Learned estimates of DFT results for known or invented materials.

ML-r²SCAN+rVV10 run on orthorhombic TeO2F [Imm2] finished: CBM effective mass = 0.82 m_e
ML-HSE06 + spin-orbit coupling run on tetragonal GaCd2AgSe4 [I-42m] finished: CBM effective mass = 0.118 m_e
ML-r²SCAN+U run on monoclinic V2AlBe3O8 [P21/m] finished: CBM effective mass = 7.7 m_e
ML-r²SCAN run on orthorhombic Cu2Rb3K2CsF12 [Pnma] finished: CBM effective mass = 14.4 m_e
ML-r²SCAN run on monoclinic SnZr2Cs6Te9O36 [P21] finished: CBM effective mass = 0.61 m_e
ML-r²SCAN+rVV10 run on monoclinic InHf3PSe8S2 [C2] finished: CBM effective mass = 0.68 m_e
ML-r²SCAN+rVV10 run on CsBiCuCl5 [C2/c] finished: CBM effective mass = 0.79 m_e
ML-r²SCAN run on rhombohedral Cd3MgErNaS6 [R-3m] finished: CBM effective mass = 0.34 m_e
ML-r²SCAN+rVV10, without spin-orbit coupling, over all directions run on YScO3 [P-1] finished: CBM effective mass = 1.66 m_e
ML-r²SCAN+rVV10 run on orthorhombic BeBiKSe3 [Cmcm] finished: CBM effective mass = 0.33 m_e
ML-r²SCAN+U run on monoclinic Al3Sb3Te2O16 [Cm] finished: CBM effective mass = 0.76 m_e
ML-r²SCAN run on Sr2TiZn6SiMo2O18 [P21/c] finished: CBM effective mass = 4.8 m_e